Estimates, from a fitted model

# ML-estimated high-frequency dielectric constant; ML-estimated thermal conductivity [W/(m K)]; ML-estimated bulk modulus [GPa]
Na15TmCo4O15: 3.2 2.06 56
MnBaTe$_2$: 7.0 1.24 32.0
Ba$_{0.85}$Sr$_{0.15}$SiO$_3$: 2.8 1.71 74
Ca$_2$Mo$_3$O$_8$: 5.3 6.4 135
DySb$_2$Br$_9$: 4.5 0.402 13.1
Mg2PdO4: 4.6 8.2 151
Sr$_2$Nb$_2$Al$_2$Fe$_2$O$_{13}$: 4.4 2.55 161
Sn$_2$Sb$_2$Te$_4$Se: 37 0.479 36.6